Compound  Symmetry  System  Functional  Remark  Result
orthorhombic SrBi2Ta2O9  Cmc21, No. 36  praseodymium-on-bismuth substitution (Pr_Bi)  an ML model of the study of a defect (r2SCAN, against HSE06's band edges)  further charges may be stable  defect formation energy for a midgap Fermi level, minimized over the allowed atomic chemical potentials 0.20 eV
orthorhombic Sc2Se3  Fddd, No. 70  interstitial carbon atom (C_i)  an ML model of the study of a defect (r2SCAN, against HSE06's band edges)  further charges may be stable  defect formation energy for a midgap Fermi level, minimized over the allowed atomic chemical potentials 3.83 eV
triclinic C12H21NO2  P-1, No. 2  interstitial bromine atom (Br_i), under the most favorable growth conditions for the defect  ML-r2SCAN with HSE06 band edges  further charges may be stable  defect formation energy with EF halfway between the VBM and CBM 2.69 eV
tetragonal CdGa2S4  I-4, No. 82  carbon-on-sulfur substitution (C_S)  an ML model of the study of a defect (r2SCAN, against HSE06's band edges)  further charges may be stable  defect formation energy for a midgap Fermi level, minimized over the allowed atomic chemical potentials 3.83 eV
orthorhombic LaPS  Pnma, No. 62  nitrogen-on-sulfur substitution (N_S), under the most favorable growth conditions for the defect  ML-r2SCAN with HSE06 band edges  further charges may be stable  defect formation energy with EF halfway between the VBM and CBM 2.43 eV
monoclinic TlScW2O8  C2/c, No. 15  sulfur-on-scandium substitution (S_Sc), under the most favorable growth conditions for the defect  ML-r2SCAN with HSE06 band edges  further charges may be stable  defect formation energy with EF halfway between the VBM and CBM 1.06 eV
Ba3GaSe4Br  I4/mcm  Ag on Ba's site, in the growth that favours it most  ML-r2SCAN+rVV10 with HSE06 band edges  further charges may be stable  defect formation energy with EF halfway between the VBM and CBM 0.32 eV
Si8C7  C222  interstitial H  an ML model of the study of a defect (r2SCAN, against HSE06's band edges)  further charges may be stable  defect formation energy for a midgap Fermi level, minimized over the allowed atomic chemical potentials 1.92 eV
tetragonal SrCa3Se4  P4/mmm, No. 123  phosphorus-on-selenium substitution (P_Se), under the most favorable growth conditions for the defect  ML-r2SCAN+rVV10 with HSE06 band edges  further charges may be stable  defect formation energy with EF halfway between the VBM and CBM 0.72 eV
orthorhombic MgPNS2  Cmc21, No. 36  phosphorus vacancy (V_P), under the most favorable growth conditions for the defect  ML-r2SCAN with HSE06 band edges  further charges may be stable  defect formation energy with EF halfway between the VBM and CBM 3.79 eV
orthorhombic Ag2S3  Fdd2, No. 43  germanium-on-sulfur substitution (Ge_S)  an ML model of the study of a defect (r2SCAN+rVV10, against HSE06's band edges)  further charges may be stable  defect formation energy for a midgap Fermi level, minimized over the allowed atomic chemical potentials 1.02 eV
Al2TeSe2  I41md  Se on Te's site, in the growth that favours it most  ML-r2SCAN+rVV10 with HSE06 band edges  further charges may be stable  defect formation energy with EF halfway between the VBM and CBM 0.12 eV
BiInO3  Pna21  Gd on Bi's site, in the growth that favours it most  ML-r2SCAN with HSE06 band edges  further charges may be stable  defect formation energy with EF halfway between the VBM and CBM 0.15 eV
orthorhombic In2SnO5  Cmcm, No. 63  indium interstitial (In_i), under the most favorable growth conditions for the defect  ML-r2SCAN with HSE06 band edges  further charges may be stable  defect formation energy with EF halfway between the VBM and CBM -1.91 eV
hexagonal CsRbSi4O9  P63, No. 173  nickel-on-silicon substitution (Ni_Si), under the most favorable growth conditions for the defect  ML-r2SCAN with HSE06 band edges  further charges may be stable  defect formation energy with EF halfway between the VBM and CBM 1.22 eV
tetragonal MgHgSi2Sb4  I-4, No. 82  silicon vacancy (V_Si), under the most favorable growth conditions for the defect  ML-r2SCAN with HSE06 band edges  further charges may be stable  defect formation energy with EF halfway between the VBM and CBM 1.47 eV
orthorhombic Ba4AgAuO6  Cmcm, No. 63  potassium-on-barium substitution (K_Ba), under the most favorable growth conditions for the defect  ML-r2SCAN with HSE06 band edges  further charges may be stable  defect formation energy with EF halfway between the VBM and CBM -0.49 eV
rhombohedral CaHfN2  R-3m, No. 166  hafnium vacancy (V_Hf), under the most favorable growth conditions for the defect  ML-r2SCAN with HSE06 band edges  further charges may be stable  defect formation energy with EF halfway between the VBM and CBM 6.98 eV
cubic Rb7LiSi8  Pa-3, No. 205  silicon vacancy (V_Si)  an ML model of the study of a defect (r2SCAN, against HSE06's band edges)  further charges may be stable  defect formation energy for a midgap Fermi level, minimized over the allowed atomic chemical potentials 1.15 eV
triclinic BiNbO4  -  molybdenum-on-niobium substitution (Mo_Nb), under the most favorable growth conditions for the defect  ML-r2SCAN with HSE06 band edges  further charges may be stable  defect formation energy with EF halfway between the VBM and CBM -0.84 eV
CuScO2  R-3m  N on O's site, in the growth that favours it most  ML-r2SCAN with HSE06 band edges  further charges may be stable  defect formation energy with EF halfway between the VBM and CBM 3.21 eV
monoclinic K2MnP2S6  P21/c, No. 14  barium-on-potassium substitution (Ba_K), under the most favorable growth conditions for the defect  ML-r2SCAN+rVV10 with HSE06 band edges  further charges may be stable  defect formation energy with EF halfway between the VBM and CBM 0.79 eV
orthorhombic SnZn3O4  Pmn21, No. 31  zinc-on-tin antisite (Zn_Sn), under the most favorable growth conditions for the defect  ML-r2SCAN with HSE06 band edges  further charges may be stable  defect formation energy with EF halfway between the VBM and CBM 0.80 eV
clinosafflorite (CoAs2)  -  carbon-on-arsenic substitution (C_As), under the most favorable growth conditions for the defect  ML-r2SCAN with HSE06 band edges  further charges may be stable  defect formation energy with EF halfway between the VBM and CBM 3.46 eV